Machine-learning estimates, not calculations

Compound, Space group, Case, Method, Binding energy (positive if they attract) (Sn_Hf(-2) + Ta_Hf(-4) → Sn_Hf–Ta_Hf(-6)) [eV]
HfO2, Pca21, nearest-neighbour pair of Sn on the Hf sublattice and a single Ta atom replacing Hf, estimated HSE06, -0.74